Machine-learning estimates, not calculations

P63/mmc MnAs(10-10) on P21/m NbSe3(10-1) / surrogate r2SCAN+rVV10 / work of separation W_sep 0.4 J m-2
cubic VN(100)/D03-ordered Fe3Al(111) stack / surrogate r2SCAN+rVV10 / work of separation W_sep 3 J m-2
interface between Ce(111) and BaWO4(101) / surrogate r2SCAN+rVV10 (remark: this method failed a lab check: a work of adhesion's change between two substrates) / work of separation W_sep 0.8 J m-2
Al(001) on Ti-ended Ti2AlN(0001) (211 MAX structure) / surrogate r2SCAN+rVV10 (remark: this method has passed no lab check, and failed one on pairs that react) / work of separation W_sep 4.1 J m-2
B2 NdHg(100)/MAX-phase V2GaC(0001) stack / surrogate r2SCAN+rVV10 / work of separation W_sep 3.1 J m-2
CsCl-type ErMg(111)/hcp Er(0001) stack / surrogate r2SCAN+rVV10 / work of separation W_sep 2.3 J m-2
F-43m CuI(110) on Fm-3m CrN(100) / surrogate r2SCAN+rVV10 / work of separation W_sep 0.7 J m-2
B32 LiGa(110)/orthorhombic Zn2SnO4(001) [spinel (100)] stack / surrogate r2SCAN+rVV10 (remark: this method failed a lab check: work of separation) / work of separation W_sep 1.8 J m-2
CsCl-type TiTc(111)/hexagonal ZnS(0001)A [4H polytype] stack / surrogate r2SCAN+rVV10 (remark: this method failed a lab check: work of separation) / work of separation W_sep 2.4 J m-2
Ir(001) on Si3N4(10−10) (β-silicon nitride structure) / surrogate r2SCAN+rVV10 (remark: this method failed its lab check) / work of separation W_sep 2.9 J m-2
A15 Nb3Te(111)/orthorhombic BaPdS2(110) stack / surrogate r2SCAN+rVV10 (remark: this method failed a lab check: work of separation) / work of separation W_sep 2.2 J m-2
cubic ZrRh3(110)/antifluorite Na2O(110) stack / surrogate r2SCAN+rVV10 (remark: this method failed a lab check: work of separation) / work of separation W_sep 2.7 J m-2